At the ML-r²SCAN+rVV10 with HSE06 band edges level, a TaO₂ (110) [P4₂/mnm] contact to Mg₂Si (111) [Fm-3m] (remark: this method failed a lab check) shows an electron barrier of 0.3 eV.